{"compound": "BaDy2NiS5", "space_group": "Immm", "system": "(110) surface, from the bulk band edges", "method": "ML-r2SCAN+U", "remark": "4f levels left out", "ionization energy [eV]": 5.2}
{"compound": "(11-1)-oriented ErTaO4 surface", "space_group": "P2/c, no. 13", "system": "from the bulk band edges", "method": "ML-DFT-HSE06", "remark": "4f levels left out", "ionization energy [eV]": 8.4}